Crystal; Symmetry; Theory; Stabilisation energy of the electron polaron [meV]
Cs3Al3In8As12; P21; ML-r2SCAN+rVV10 and r2SCAN; 6
YAs2; Cc; ML-r²SCAN; 9
HfTi2Ni4Sb4; I-42m; ML-r²SCAN; 8
SnAsO(PO4); P-1; ML-r²SCAN; 209